| Formula | Space group | System | Functional | Remark | Result |
|---|---|---|---|---|---|
| Ni2RhPd | #47 | - | ML-DFT-r2SCAN | - | predicted E_gap 0.0 eV |
| Co2Ge2O7 | #15 | - | ML-DFT-r2SCAN | - | total (electronic + ionic) dielectric constant 10 |
| amorphous 53.1ZnO-23.5Ga2O3-23.5GeO2 (mol%) | - | - | ML-r²SCAN+rVV10 | a learned potential made the glass | mass density (ρ) 5.1 g/cc |
| amorphous 68HfO2-24TiO2-8ZrO2 (mol%) | - | - | ML-r²SCAN+rVV10 | a learned potential made the glass | mass density (ρ) 8.0 g/cc |
| ZnSe/Zn0.125Cd0.5Mg0.375S on Si0.95Ge0.05(110) | - | - | ML-HSE06+SOC | this method failed a lab check | ΔEv (ZnSe relative to Zn0.125Cd0.5Mg0.375S) 0.9 eV |
| MgHfMn2 | #26 | - | ML-DFT-r2SCAN | - | compression modulus 68 GPa |
| BaCa2Al6C6 | #164 | - | ML-DFT-r2SCAN | - | shear modulus G 97 GPa |
| ZrTiCo2Sb2 | #6 | - | ML-DFT-PBEsol | - | shear modulus G 80 GPa |
| amorphous Ge48Si5S33Se14 | - | - | ML-r²SCAN with HSE06's shift | a learned potential made the glass; this method failed a lab check | predicted E_Tauc 0.8 eV |
| PmP2O6Br | I4/mmm | P vacancy, in the growth that favours it most | ML-r²SCAN with HSE06 band edges | further charges may be stable | defect formation energy E^f for a mid-gap Fermi level 5.9 eV |
| Na2SnH2F8 | #12 | (001) slab | ML-DFT-r2SCAN | - | ionization energy 9.5 eV |
| Zr3ZnC | #63 | - | ML-DFT-PBEsol | - | resistivity ρ at 300 K 57 micro-ohm cm |
| RaAu | Cmcm | - | ML-DFT-r2SCAN | - | E_form -0.7 eV atom⁻¹ |
| amorphous 79.5TiO2-20.5Bi2O3 (mol%) | - | - | ML-r²SCAN+rVV10 | a learned potential made the glass | mass density (ρ) 5.9 g/cc |
| Pt | #139 | (112) slab | ML-DFT-PBEsol | - | WF 5.8 eV |
| Ag2HgGeSeTe3 | #8 | - | ML-DFT-HSE06 | - | predicted E_gap 0.4 eV |
| Co6GaGe | #123 | - | ML-DFT-r2SCAN | - | shear modulus G 84 GPa |
| amorphous Hf59Ge21Ga20 oxide | - | - | ML-r²SCAN+rVV10 | a learned potential made the glass | elastic modulus 124 GPa |
| Mg2InVN4 | #31 | - | ML-DFT-HSE06 | - | predicted E_gap 3.4 eV |
| Mg23BeSb4As4N8 | #38 | - | ML-DFT-r2SCAN | - | ε∞ (r2SCAN) 9 |
| VAu2 on SiGe(110) | - | - | ML-r²SCAN with HSE06 band edges | this method failed a lab check | n-type Schottky barrier 0.8 eV |
| LaZn3Ge2 | P63/mmc | - | ML-DFT-r2SCAN | - | shear modulus G 32 GPa |
| stannite Cu2ZnGeTe4 | - | one zinc and one copper atom with their lattice sites swapped, charge: 0 | ML-r²SCAN+rVV10 | - | E_f (close antisite pair) 0.1 eV |
| Ti3Ga4CuPtAu6 | #189 | - | ML-DFT-r2SCAN | - | predicted E_gap 0.0 eV |